Estimates for ideal, clean interfaces

P6222 TaGe2(0001) on Aea2 Si2CN4(100) by surrogate r2SCAN+rVV10 (remark: this method failed a lab check: work of separation) -> work of separation 1.69 J/m^2
Pm-3m YMg(100) on Pm-3m TbZn(110) by surrogate r2SCAN+rVV10 -> work of separation 2.18 J/m^2
MgS(100) [Fm3̄m] grown on B(101̄1) [R3̄m] by surrogate r2SCAN+rVV10 -> work of separation 1.37 J/m^2
Sc₂C(0001) [P3̄m1] grown on AlGa₃N₄(010) [Cm] [wurtzite (11-20)] by surrogate r2SCAN+rVV10 (remark: this method failed a lab check: work of separation) -> work of separation 3.08 J/m^2